Properties predicted by machine learning for known or invented materials (not simulated directly)

monoclinic BaTiGeO₅ (#14) / ML-r2SCAN meta-GGA / longitudinal sound velocity vL 5.77 km s⁻¹
hexagonal Ho₃RuGa₃Sn₂ (#189) / ML-r2SCAN meta-GGA / longitudinal sound velocity vL 4.13 km s⁻¹
monoclinic HfNbNi₂BC (#6) / ML-r2SCAN meta-GGA / longitudinal sound velocity vL 6.47 km s⁻¹
orthorhombic Cs₂TbF₅ (#31) / ML-r2SCAN meta-GGA / longitudinal sound velocity vL 3.09 km s⁻¹
orthorhombic Cr₂IrB₂ (#58) / ML-r2SCAN meta-GGA / longitudinal sound velocity vL 6.27 km s⁻¹
tetragonal HfOsAl₅ (#123) / ML-r2SCAN meta-GGA / longitudinal sound velocity vL 5.72 km s⁻¹
Pr2Hf4ScF25 (P-1) / ML-r2SCAN meta-GGA / longitudinal sound velocity vL 4.42 km s⁻¹
MgIn2Pd2Ru2Rh5 (I4/mmm) / ML-r2SCAN meta-GGA / longitudinal sound velocity vL 5.30 km s⁻¹
monoclinic Ba₂Ra₆HfZr₃O₁₆ (#14) / ML-r2SCAN meta-GGA / longitudinal sound velocity vL 4.79 km s⁻¹
Y5GaGe5 (C2/m) / ML-r2SCAN+rVV10 / longitudinal sound velocity vL 5.07 km s⁻¹
Sc2Ga3CuGe4 (P-4m2) / ML-r2SCAN meta-GGA / longitudinal sound velocity vL 4.54 km s⁻¹
Al3Si2Ru10 (P3m1) / ML-r2SCAN meta-GGA / longitudinal sound velocity vL 6.64 km s⁻¹
Mg5Si5Ga2 (C2/m) / ML-r2SCAN meta-GGA / longitudinal sound velocity vL 5.70 km s⁻¹
tetragonal Ga₂PoS₄ (#87) / ML-r2SCAN meta-GGA / longitudinal sound velocity vL 3.53 km s⁻¹
trigonal Ba₄Sr₄In₂Rh (#157) / ML-r2SCAN meta-GGA / longitudinal sound velocity vL 2.51 km s⁻¹
trigonal Ta₂AlZn₂AgRh₂ (#156) / ML-r2SCAN meta-GGA / longitudinal sound velocity vL 4.64 km s⁻¹
Sc2Ti3Ge4 (Pnma) / ML-r2SCAN meta-GGA / longitudinal sound velocity vL 6.23 km s⁻¹
BaLa6Mg5 (Cmmm) / ML-r2SCAN meta-GGA / longitudinal sound velocity vL 3.31 km s⁻¹
tetragonal SrZrGe (#129) / ML-r2SCAN meta-GGA / longitudinal sound velocity vL 4.30 km s⁻¹
monoclinic Mg₂Fe₁₅Cu₃Ni₂Pd₉ (#12) / ML-r2SCAN meta-GGA / longitudinal sound velocity vL 5.13 km s⁻¹
orthorhombic Sc₁₀Mo₃Bi₃ (#59) / ML-r2SCAN meta-GGA / longitudinal sound velocity vL 4.67 km s⁻¹
rhombohedral Mg₄Pd₂Ag (#166) / ML-r2SCAN meta-GGA / longitudinal sound velocity vL 4.49 km s⁻¹
CaYPd2 (Amm2) / ML-r2SCAN meta-GGA / longitudinal sound velocity vL 4.09 km s⁻¹
tetragonal Ag₄ZrF₁₀ (#87) / ML-r2SCAN meta-GGA / longitudinal sound velocity vL 4.37 km s⁻¹